Machine-learning estimates for real and hypothetical materials.

| formula | space group | method | result |
|---|---|---|---|
| Hf3Al3C5(0001) deposited on TiGe2(111) | - | ML-r²SCAN+rVV10 | work function difference (Hf3Al3C5 minus TiGe2) -1.41 eV |
| trigonal Sr3Al2Zn2As4 | P-3m1, trigonal | ML-r2SCAN meta-GGA | ρ_calc 4.60 g/cm3 |
| orthorhombic LaRuGa | Pnma, orthorhombic | ML-r2SCAN meta-GGA | cohesion energy 4.93 eV atom⁻¹ |
| CaPdCo2F8 | Cmmm | ML-r²SCAN+U | logarithmic volume derivative of the magnetic moment 0.06 |